Machine-learning estimates, not calculations

Crystal	System	Functional	Remark	Result
monoclinic ZrO2	Ba on Zr's site next to Si on O's site	ML-predicted HSE06	shallow levels aren't counted	+2/0 ionization level above the VBM 3.3 eV
β-Si3N4	Al on Si's site next to Be on Si's site	surrogate HSE06	shallow levels aren't counted	thermodynamic 0/-1 level above the valence band 0.58 eV
monoclinic HfO2	B at a site normally held by Hf in the first coordination shell of an interstitial H atom	ML-estimated HSE06	shallow levels aren't counted	location of ε(+1/0) above the valence band edge 0.64 eV
4H-SiC	Al on the Si site paired with an Al_Si substitution	ML-HSE06	shallow levels aren't counted	location of ε(0/-1) above the valence band edge 0.25 eV